Surrogate-model predictions

- CaZnF4(112) [I41/a] on top of magnesium carbonate (10-14) [R-3c]: ML-estimated r2SCAN+rVV10 separation work 0.86 J m-2
- niobium carbide (100) [Fm-3m] on top of aluminum nitride (10-10) [P63mc]: ML-estimated r2SCAN+rVV10 (remark: this method failed a lab check: work of separation) separation work 1.66 J m-2
- Pm-3m RuAl(111) on P6/mmm TaB2(10-12): ML-estimated r2SCAN+rVV10 separation work 4.81 J m-2
- zirconium(0001)/sodium oxide (111) stack: ML-estimated r2SCAN+rVV10 (remark: this method failed a lab check: a work of adhesion's change between two substrates) ideal work of separation (W_sep) 0.7 J m-2